Estimates, from a fitted model

Columns: ML-estimated volume modulus [GPa]; ML-estimated melting point [K]; ML-estimated volume per atom [Å³]
Sr3O: 17.8, 1177, 42.0
Zn2YAg2.7K0.3O6.85: 120, 1356, 13.07
SrLa6Be3Te3S10: 59, 1654, 23.9
BeCd4Se5 [I-4]: 59, 1403, 25.2
YBi2 [P6/mmm]: 58, 1300, 29.2
KMgCl3: 29.3, 831, 24.2
Ni71Pt29: 212, 1691, 12.28
Sr3Sb2: 34.6, 1695, 36.7
K0.9604Tl0.0196MnO2: 85, 1523, 13.53
Ba2LaB2IO6: 56, 1659, 17.88
Mg2InAsSe5: 39.4, 1053, 24.6
Sm1.88Gd0.12Si2O7: 139, 1869, 12.81
Al2Fe0.95Ru0.05Si: 139, 1340, 13.52
Ti3GeSi2: 142, 2008, 15.24
Cr0.7Mo0.3: 198, 2237, 13.00
Zr15Ge3B7: 141, 2217, 16.76
Zr7O8: 197, 2475, 12.45
TmPAu: 108, 1748, 19.50
Ca2CuS2.7Se0.3 [Immm]: 60, 1495, 21.1
LaPdSi [I41md]: 109, 1622, 21.9
V5Si0.3Ge2.7: 161, 1935, 14.01
NdC3Al3: 155, 2117, 12.89
NiN2: 208, 1238, 8.34
Na2FeC4O4: 38.1, 909, 14.83